Neither calculated nor measured, every value below is a machine-learned model's estimate of what the named method would find. Some random noise has been added.

We report the ML-r2SCAN best-site segregation energy (interface minus semiconductor interior) for the Be-on-Si substitution at the interface that Si(001) forms with Re (hcp) (remark: an idealized interface) as -1.72 eV.
System: Li at an interstitial site at an interface site in the Nb3Pt/Si(110) stack (remark: an idealized interface); functional: ML-r2SCAN; dopant segregation energy (best interface site relative to the semiconductor interior, negative if the interface is preferred): -0.2 eV.
ML-r2SCAN dopant segregation energy (positive if the dopant prefers the semiconductor interior to every interface site) for TiNi on SiGe(110) with C on a host lattice site at the interface (remark: an idealized interface): -0.9 eV.
For Ru at an interstitial site placed at the amorphous Sc0.6La0.4O1.5-on-Si(001) interface (remark: an idealized interface; a learned potential made the glass), ML-r2SCAN gives the segregation energy (final minus initial energy as the dopant leaves the semiconductor interior for the best interface site) as -0.5 eV.
According to ML-r2SCAN, the segregation energy (best interface site versus semiconductor bulk, negative values favour pile-up) for an interface between Sr5Ge3 and Ge(110) containing a single Mo interstitial (remark: an idealized interface) equals -2.3 eV.
Checked the ML-r2SCAN interfacial dopant segregation energy for Al on the Si sublattice at the interface of amorphous HfO2 on Si(001) (remark: an idealized interface; a learned potential made the glass) and got -0.9 eV.
The ML-r2SCAN number for the solute segregation energy (energy with the dopant at its preferred interface site less that with it in the semiconductor) of the Na_i defect located at the Si(110)/ZrSi boundary (remark: an idealized interface) is about -0.1 eV.
ML-r2SCAN predicts the segregation energy (energy change on moving the dopant from inside the semiconductor to its most stable interface site) for substitutional N at the Ge(111) face beneath a layer of TiSi (remark: an idealized interface) to be about -4.1 eV.
In this work, the bulk-to-interface segregation energy for Ti at an interstitial site in the interfacial region of Y/Si(110) (remark: an idealized interface) at the ML-r2SCAN level is about -2.7 eV.
If ML-r2SCAN is used for Bi at a site normally held by Si at the PdGe/Si(001) interface (remark: an idealized interface), the resulting interfacial dopant segregation energy is -1.38 eV.
The ML-r2SCAN functional places the dopant segregation energy for In on the Si sublattice sitting between the ScIr film and the Si(110) surface (remark: an idealized interface) at about -0.98 eV.
For one Ge atom in place of a host Si atom where CoSi2 meets Si(111) (remark: an idealized interface), the interface segregation energy (referenced to the dopant inside the semiconductor, negative if the best interface site attracts it) expected from ML-r2SCAN is about 0.3 eV.
Note that the ML-r2SCAN interfacial dopant segregation energy for an interstitial F atom at the interface between WGe2 and Si(111) (remark: an idealized interface) is -1.53 eV.
Our ML-r2SCAN estimate of the dopant segregation energy for an interstitial Mn atom at the interface of RhGa on Si(001) (remark: an idealized interface) is -2.3 eV.
When one Cr atom in an interstitial position located at the Ge(001)/amorphous Lu0.8Nb0.2O1.7 boundary (remark: an idealized interface; a learned potential made the glass) is treated with ML-r2SCAN, the dopant segregation energy is -1.7 eV.
ML-r2SCAN predicts the segregation energy (best interface site versus semiconductor bulk, negative values favour pile-up) for an interface between TiAl3 and Si(111) containing one Te atom in place of a host Si atom (remark: an idealized interface) to be about -2.0 eV.
Applied to a single H interstitial at the plane of contact between amorphous B0.9Hf0.1O1.55 and Si(001) (remark: an idealized interface; a learned potential made the glass), ML-r2SCAN gives the segregation energy as about -0.95 eV.
